In place of calculations or measurements, all entries below give a machine-learned model's estimate of what the named method would yield. Some random noise has been added.

In the ML-HSE06 description of a vacancy on the O sublattice immediately neighbouring a single As atom replacing O in orthorhombic Si2N2O, the binding energy (drop in energy from two distant neutral defects to one neutral pair) is 2.09 eV.
Checked the ML-r2SCAN dopant segregation energy (positive if the dopant prefers the semiconductor interior to every interface site) for one Ag atom in an interstitial position sitting between the amorphous Ga2O3 film and the Si(001) surface (remark: an idealized interface; a learned potential made the glass) and got -2.0 eV.
ML-HSE06 | one B atom in an interstitial position next to Ag at a site normally held by B in zinc-blende BAs | defect-pair binding energy (all species neutral, positive for attraction) | about 1.4 eV
Within ML-HSE06, the full dissociation energy (cost of separating the cluster into a vacancy and individual dopants, all neutral) for a vacancy whose nearest neighbours include one C and three Ga in silicon comes to about 4.06 eV.
Evaluating the impurity-modified work of separation for the Cu(111)/Sc-ended ScB2(0001) (aluminium diboride structure) boundary decorated with Ti at an areal density of 6.5 nm^-2 (remark: this method has passed no lab check, and failed one on pairs that react) with ML-r2SCAN+rVV10 gives 3.6 J/m2.
Estimated binding energy (separated minus paired, all defects neutral) for the Cl_i defect directly beside a single Sc interstitial in Si2N2O (ML-HSE06): 5.1 eV.
Within ML-r2SCAN, the relaxed film-substrate work of separation for the Al3Sc(111)-on-Ti-ended aluminium diboride-type TiB2(0001) interface carrying a sheet density of 1.9e14 Si atoms per cm² (remark: not checked against measurements) comes to 3.0 J/m².
For the binding energy (energy released when two neutral defects form a neutral pair) of the Ge-on-B substitution and a single N vacancy side by side in cubic BN, ML-HSE06 yields about 3.7 eV.
[ML-HSE06] The capture energy (drop in energy on adding one neutral interstitial to the neutral cluster) for the Cl interstitial held at the S2V complex in Si (Fd-3m) is about 4.18 eV.
The ML-r2SCAN value of the relaxed work of separation for the Re(0001)/HfO2(101) (tetragonal zirconia structure) stack with 1.1e15 O atoms per square centimetre between the layers (remark: not checked against measurements) is 0.7 J/m2.
Modelling Ag(001) in contact with corundum-type In2O3(0001) across an interface containing Al at a dose of 7.6e14 cm^-2 (remark: not checked against measurements) with ML-r2SCAN, one finds that the relaxed film-substrate work of separation is 1.4 J/m2.
What does ML-r2SCAN give for the segregation energy (negative when the best interface site is more stable than a site inside the semiconductor) of substitutional Bi on the Si site at the junction of NbAl3 and Si(111) (remark: an idealized interface)? -1.5 eV.
The total binding energy for a vacancy decorated with three Te and one Se on adjacent substitutional sites in Si (Fd-3m) (remark: all defects neutral), according to ML-HSE06, is 10.8 eV.
The value we adopt for the ML-HSE06 defect-pair binding energy of the first-neighbour pair formed by Pt substituting for Ge and Ga on a host lattice site in Ge (remark: all defects neutral) is about -0.22 eV.
